Compound	Space group	Theory	Ratio of absorption cross-section to particle volume for a small sphere suspended in water at wavelengths of 700 to 1350 nm [μm²/μm³]
Hf2Ac3P2Se4	R-3m	ML-r2SCAN+rVV10	16.0
Rh4Zn2GaSi	P4/mmm	ML-DFT-r2SCAN	6.40
Ti4C3P	R-3m	ML-DFT-r2SCAN	5.41
Sc4Pd3In	P4/mmm	ML-DFT-r2SCAN	8.8
PdGa2Ru3	C2/m	ML-DFT-r2SCAN	3.30
SrPtGa	Imm2	ML-DFT-r2SCAN	6.51
Bi5Pd4Zn	P4/mmm	ML-DFT-r2SCAN	4.03
ordered Te2Mo1.5W7.5IrRh6	P3m1	ML-DFT-r2SCAN	3.55